Properties predicted by machine learning for real and hypothetical materials (not calculations):

With ML-r2SCAN+rVV10, we obtain for glassy HfO₂-SiO₂-Al₂O₃ (29.5 mol% SiO₂ and 13.6 mol% Al₂O₃, balance HfO₂) (remark: a learned potential made the glass) a formation energy of -3.39 eV/atom.
With ML-r2SCAN+rVV10, we obtain for amorphous Al49Y26Si25 oxynitride with 22% N (remark: a learned potential made the glass) a formation energy of -2.88 eV/atom.
With ML-r2SCAN+rVV10, we obtain for glassy Y₀.₅₅Si₀.₂₂Hf₀.₁₃Al₀.₁OxNy (N/(N+O) = 0.43) (remark: a learned potential made the glass) a formation energy of -2.72 eV/atom.
Calculations on glassy As₁₄S₅₄Sb₃₂ with ML-r2SCAN+rVV10 (remark: a learned potential made the glass) yield a formation energy of -0.14 eV/atom.